Estimates, from a fitted model

For each compound: ML-estimated band-gap energy [eV]; ML-estimated energy of formation [eV/atom]; ML-estimated room-temperature thermal conductivity [W/(m K)]; ML-estimated compression modulus [GPa]; ML-estimated hardness [GPa]
Cm Zn4CuSe5 | 1.9, -0.75, 3.8, 63, 1.6
Ba₂GeTe₄ | 1.1, -1.20, 0.70, 23.5, 1.5
SiAg₁₀Sb₂Te₄S₆ | 1.5, -0.21, 0.18, 31.1, 1.2
Ba₀.₁Ca₀.₉CrO₃ | 0.8, -2.70, 3.3, 171, 11
CrRh₄O₈ | 0.9, -1.15, 8, 227, 12
TlLa(PS₃)₂ | 3.0, -1.00, 0.9, 31.1, 1.9
HgSc₂Se₄ | 1.0, -1.41, 1.3, 69, 2.0
AgYb(TeS₄)₂ | 1.3, -0.43, 1.0, 27.5, 1.7